## K3LaO8V2 (space group I4/m)
ML-r2SCAN meta-GGA results
energy offset of the second conduction band from the first: 0.03 eV